Values estimated by a neural network for materials that may not exist (not simulated directly)

Crystal & Theory & Remark & Result \\
\hline
interface of Ba$_{0.5}$Pb$_{0.5}$TiO$_3$ with BaTiO$_3$, (001) orientation, at the in-plane lattice constant of SrTiO$_3$ & an ML model of a dielectric-dependent hybrid with spin–orbit coupling & this method failed a lab check & conduction band offset (BaTiO$_3$ relative to Ba$_{0.5}$Pb$_{0.5}$TiO$_3$) 0.01 eV \\
interface of Sr$_{0.5}$Ca$_{0.5}$SnO$_3$ with LaGaO$_3$, (001) orientation, at the in-plane lattice constant of SrZr$_{0.75}$Sn$_{0.25}$O$_3$ & an ML model of a dielectric-dependent hybrid with spin–orbit coupling & this method failed a lab check & conduction band offset (LaGaO$_3$ relative to Sr$_{0.5}$Ca$_{0.5}$SnO$_3$) 1.65 eV \\
interface of BiScO$_3$ with SrZr$_{0.75}$Hf$_{0.25}$O$_3$, (001) orientation, at the in-plane lattice constant of AgNbO$_3$ & an ML model of a dielectric-dependent hybrid with spin–orbit coupling & this method failed a lab check & conduction band offset (SrZr$_{0.75}$Hf$_{0.25}$O$_3$ relative to BiScO$_3$) 1.10 eV \\
interface of β-Al$_{1.5}$Ga$_{0.5}$O$_3$ with β-Al$_{0.25}$In$_{0.25}$Ga$_{1.5}$O$_3$, (001) orientation, at the in-plane lattice constant of β-Al$_{1.25}$In$_{0.5}$Ga$_{0.25}$O$_3$ & an ML model of a dielectric-dependent hybrid with spin–orbit coupling & this method failed a lab check & conduction band offset (β-Al$_{0.25}$In$_{0.25}$Ga$_{1.5}$O$_3$ relative to β-Al$_{1.5}$Ga$_{0.5}$O$_3$) -1.23 eV \\
interface of Ca$_{0.5}$Pb$_{0.5}$Zr$_{0.75}$Ti$_{0.25}$O$_3$ with LaSc$_{0.5}$Lu$_{0.5}$O$_3$, (001) orientation, at the in-plane lattice constant of CaZrO$_3$ & an ML model of a dielectric-dependent hybrid with spin–orbit coupling & this method failed a lab check & conduction band offset (LaSc$_{0.5}$Lu$_{0.5}$O$_3$ relative to Ca$_{0.5}$Pb$_{0.5}$Zr$_{0.75}$Ti$_{0.25}$O$_3$) 2.33 eV \\
NaSbO3/SrSn0.75Ti0.25O3 on KTaO3(001) & an ML model of a dielectric-dependent hybrid with spin–orbit coupling & this method failed a lab check & conduction band offset (SrSn$_{0.75}$Ti$_{0.25}$O$_3$ relative to NaSbO$_3$) 2.64 eV \\
interface of Ba$_{0.5}$Pb$_{0.5}$HfO$_3$ with KNbS$_3$, (001) orientation, at the in-plane lattice constant of Ba$_{0.5}$Pb$_{0.5}$SnO$_3$ & an ML model of a dielectric-dependent hybrid with spin–orbit coupling & this method failed a lab check & conduction band offset (KNbS$_3$ relative to Ba$_{0.5}$Pb$_{0.5}$HfO$_3$) -2.05 eV \\
interface of β-Al$_{0.5}$In$_{0.25}$Ga$_{1.25}$O$_3$ with β-Al$_{1.5}$In$_{0.5}$O$_3$, (010) orientation, at the in-plane lattice constant of β-AlGaO$_3$ & an ML model of a dielectric-dependent hybrid with spin–orbit coupling & this method failed a lab check & conduction band offset (β-Al$_{1.5}$In$_{0.5}$O$_3$ relative to β-Al$_{0.5}$In$_{0.25}$Ga$_{1.25}$O$_3$) 0.57 eV \\
interface of β-Al$_{0.25}$In$_{0.25}$Ga$_{1.5}$O$_3$ with β-Al$_{0.5}$Ga$_{1.5}$O$_3$, (001) orientation, at the in-plane lattice constant of β-Al$_{1.25}$Ga$_{0.75}$O$_3$ & an ML model of a dielectric-dependent hybrid with spin–orbit coupling & this method failed a lab check & conduction band offset (β-Al$_{0.5}$Ga$_{1.5}$O$_3$ relative to β-Al$_{0.25}$In$_{0.25}$Ga$_{1.5}$O$_3$) 0.49 eV \\
β-Al0.25In0.25Ga1.5O3/β-Al1.5In0.5O3 on β-Al0.75Ga1.25O3(001) & an ML model of a dielectric-dependent hybrid with spin–orbit coupling & this method failed a lab check & conduction band offset (β-Al$_{1.5}$In$_{0.5}$O$_3$ relative to β-Al$_{0.25}$In$_{0.25}$Ga$_{1.5}$O$_3$) 0.78 eV \\
interface of β-Ga$_2$O$_3$ with β-Al$_{1.25}$Ga$_{0.75}$O$_3$, (−201) orientation, at the in-plane lattice constant of β-Ga$_2$O$_3$ & an ML model of a dielectric-dependent hybrid with spin–orbit coupling & this method failed a lab check & conduction band offset (β-Al$_{1.25}$Ga$_{0.75}$O$_3$ relative to β-Ga$_2$O$_3$) 1.03 eV \\
interface of LaScO$_3$ with CaSnO$_3$, (001) orientation, at the in-plane lattice constant of NdGaO$_3$ & an ML model of a dielectric-dependent hybrid with spin–orbit coupling & this method failed a lab check & conduction band offset (CaSnO$_3$ relative to LaScO$_3$) -1.89 eV \\
β-Al0.5In0.25Ga1.25O3/β-Al0.75Ga1.25O3 on β-AlGaO3(−201) & an ML model of a dielectric-dependent hybrid with spin–orbit coupling & this method failed a lab check & conduction band offset (β-Al$_{0.75}$Ga$_{1.25}$O$_3$ relative to β-Al$_{0.5}$In$_{0.25}$Ga$_{1.25}$O$_3$) 0.39 eV \\
interface of β-Al$_{0.25}$In$_{0.5}$Ga$_{1.25}$O$_3$ with β-AlIn$_{0.5}$Ga$_{0.5}$O$_3$, (001) orientation, at the in-plane lattice constant of β-Ga$_2$O$_3$ & an ML model of a dielectric-dependent hybrid with spin–orbit coupling & this method failed a lab check & conduction band offset (β-AlIn$_{0.5}$Ga$_{0.5}$O$_3$ relative to β-Al$_{0.25}$In$_{0.5}$Ga$_{1.25}$O$_3$) 0.32 eV \\
interface of BaSn$_{0.25}$Ti$_{0.75}$O$_3$ with Ba$_{0.5}$Sr$_{0.5}$GeO$_3$, (001) orientation, at the in-plane lattice constant of SrTiO$_3$ & an ML model of a dielectric-dependent hybrid with spin–orbit coupling & this method failed a lab check & conduction band offset (Ba$_{0.5}$Sr$_{0.5}$GeO$_3$ relative to BaSn$_{0.25}$Ti$_{0.75}$O$_3$) -1.71 eV \\
interface of Ba$_{0.5}$Sr$_{0.5}$TiO$_3$ with CaSnO$_3$, (001) orientation, at the in-plane lattice constant of BaGe$_{0.75}$Zr$_{0.25}$O$_3$ & an ML model of a dielectric-dependent hybrid with spin–orbit coupling & this method failed a lab check & conduction band offset (CaSnO$_3$ relative to Ba$_{0.5}$Sr$_{0.5}$TiO$_3$) 0.50 eV \\
interface of SrSnO$_3$ with Sr$_{0.5}$Pb$_{0.5}$Zr$_{0.75}$Ti$_{0.25}$O$_3$, (001) orientation, at the in-plane lattice constant of PbZr$_{0.75}$Ti$_{0.25}$O$_3$ & an ML model of a dielectric-dependent hybrid with spin–orbit coupling & this method failed a lab check & conduction band offset (Sr$_{0.5}$Pb$_{0.5}$Zr$_{0.75}$Ti$_{0.25}$O$_3$ relative to SrSnO$_3$) 0.77 eV \\
interface of LaGa$_{0.75}$Sc$_{0.25}$O$_3$ with K$_{0.5}$Ag$_{0.5}$SbO$_3$, (001) orientation, at the in-plane lattice constant of SrZr$_{0.75}$Ge$_{0.25}$O$_3$ & an ML model of a dielectric-dependent hybrid with spin–orbit coupling & this method failed a lab check & conduction band offset (K$_{0.5}$Ag$_{0.5}$SbO$_3$ relative to LaGa$_{0.75}$Sc$_{0.25}$O$_3$) -4.04 eV \\
interface of β-AlIn$_{0.25}$Ga$_{0.75}$O$_3$ with β-Al$_{1.5}$Ga$_{0.5}$O$_3$, (010) orientation, at the in-plane lattice constant of β-In$_{0.25}$Ga$_{1.75}$O$_3$ & an ML model of a dielectric-dependent hybrid with spin–orbit coupling & this method failed a lab check & conduction band offset (β-Al$_{1.5}$Ga$_{0.5}$O$_3$ relative to β-AlIn$_{0.25}$Ga$_{0.75}$O$_3$) 0.77 eV \\
interface of β-Al$_{1.25}$In$_{0.25}$Ga$_{0.5}$O$_3$ with β-Al$_{0.25}$In$_{0.5}$Ga$_{1.25}$O$_3$, (010) orientation, at the in-plane lattice constant of β-AlGaO$_3$ & an ML model of a dielectric-dependent hybrid with spin–orbit coupling & this method failed a lab check & conduction band offset (β-Al$_{0.25}$In$_{0.5}$Ga$_{1.25}$O$_3$ relative to β-Al$_{1.25}$In$_{0.25}$Ga$_{0.5}$O$_3$) -1.13 eV \\
interface of SrHfO$_3$ with NaNb$_{0.5}$Sb$_{0.5}$O$_3$, (001) orientation, at the in-plane lattice constant of SrTiO$_3$ & an ML model of a dielectric-dependent hybrid with spin–orbit coupling & this method failed a lab check & conduction band offset (NaNb$_{0.5}$Sb$_{0.5}$O$_3$ relative to SrHfO$_3$) -1.81 eV \\
interface of LaScO$_3$ with BiIn$_{0.5}$Y$_{0.5}$O$_3$, (001) orientation, at the in-plane lattice constant of LaYO$_3$ & an ML model of a dielectric-dependent hybrid with spin–orbit coupling & this method failed a lab check & conduction band offset (BiIn$_{0.5}$Y$_{0.5}$O$_3$ relative to LaScO$_3$) -1.62 eV \\
β-In0.25Ga1.75O3/β-Al0.75In0.5Ga0.75O3 on β-Ga2S3(−201) & an ML model of a dielectric-dependent hybrid with spin–orbit coupling & this method failed a lab check & conduction band offset (β-Al$_{0.75}$In$_{0.5}$Ga$_{0.75}$O$_3$ relative to β-In$_{0.25}$Ga$_{1.75}$O$_3$) 0.20 eV \\
interface of KTaO$_3$ with BaHf$_{0.5}$Sn$_{0.5}$O$_3$, (001) orientation, at the in-plane lattice constant of NdGaO$_3$ & an ML model of a dielectric-dependent hybrid with spin–orbit coupling & this method failed a lab check & conduction band offset (BaHf$_{0.5}$Sn$_{0.5}$O$_3$ relative to KTaO$_3$) 2.88 eV \\
interface of Sr$_{0.5}$Pb$_{0.5}$Hf$_{0.5}$Ge$_{0.5}$O$_3$ with Ba$_{0.5}$Pb$_{0.5}$TiO$_3$, (001) orientation, at the in-plane lattice constant of Ba$_{0.5}$Sr$_{0.5}$TiO$_3$ & an ML model of a dielectric-dependent hybrid with spin–orbit coupling & this method failed a lab check & conduction band offset (Ba$_{0.5}$Pb$_{0.5}$TiO$_3$ relative to Sr$_{0.5}$Pb$_{0.5}$Hf$_{0.5}$Ge$_{0.5}$O$_3$) -1.54 eV \\
interface of β-Al$_{0.5}$Ga$_{1.5}$O$_3$ with β-Al$_{0.5}$In$_{0.5}$GaO$_3$, (001) orientation, at the in-plane lattice constant of β-Al$_{0.75}$Ga$_{1.25}$O$_3$ & an ML model of a dielectric-dependent hybrid with spin–orbit coupling & this method failed a lab check & conduction band offset (β-Al$_{0.5}$In$_{0.5}$GaO$_3$ relative to β-Al$_{0.5}$Ga$_{1.5}$O$_3$) -0.51 eV \\
interface of β-Al$_{0.75}$In$_{0.25}$GaO$_3$ with β-Al$_{1.25}$Ga$_{0.75}$O$_3$, (001) orientation, at the in-plane lattice constant of β-Al$_{0.25}$In$_{0.25}$Lu$_{1.5}$O$_3$ & an ML model of a dielectric-dependent hybrid with spin–orbit coupling & this method failed a lab check & conduction band offset (β-Al$_{1.25}$Ga$_{0.75}$O$_3$ relative to β-Al$_{0.75}$In$_{0.25}$GaO$_3$) 0.60 eV \\
interface of β-Al$_{0.25}$In$_{0.5}$Ga$_{1.25}$O$_3$ with β-Al$_{1.5}$In$_{0.25}$Ga$_{0.25}$O$_3$, (010) orientation, at the in-plane lattice constant of β-In$_{0.25}$Ga$_{1.75}$O$_3$ & an ML model of a dielectric-dependent hybrid with spin–orbit coupling & this method failed a lab check & conduction band offset (β-Al$_{1.5}$In$_{0.25}$Ga$_{0.25}$O$_3$ relative to β-Al$_{0.25}$In$_{0.5}$Ga$_{1.25}$O$_3$) 1.18 eV \\
interface of BaTiO$_3$ with NaSbO$_3$, (001) orientation, at the in-plane lattice constant of KNbO$_3$ & an ML model of a dielectric-dependent hybrid with spin–orbit coupling & this method failed a lab check & conduction band offset (NaSbO$_3$ relative to BaTiO$_3$) -1.18 eV \\
interface of CaGeO$_3$ with NaTa$_{0.25}$Sb$_{0.75}$O$_3$, (001) orientation, at the in-plane lattice constant of LaAlO$_3$ & an ML model of a dielectric-dependent hybrid with spin–orbit coupling & this method failed a lab check & conduction band offset (NaTa$_{0.25}$Sb$_{0.75}$O$_3$ relative to CaGeO$_3$) 0.04 eV \\
interface of Ba$_{0.5}$Sr$_{0.5}$ZrO$_3$ with SrZr$_{0.25}$Ge$_{0.75}$O$_3$, (001) orientation, at the in-plane lattice constant of PbHf$_{0.5}$Ti$_{0.5}$O$_3$ & an ML model of a dielectric-dependent hybrid with spin–orbit coupling & this method failed a lab check & conduction band offset (SrZr$_{0.25}$Ge$_{0.75}$O$_3$ relative to Ba$_{0.5}$Sr$_{0.5}$ZrO$_3$) -0.76 eV \\
interface of LaScO$_3$ with BaTiO$_3$, (001) orientation, at the in-plane lattice constant of BaZrO$_3$ & an ML model of a dielectric-dependent hybrid with spin–orbit coupling & this method failed a lab check & conduction band offset (BaTiO$_3$ relative to LaScO$_3$) -2.66 eV \\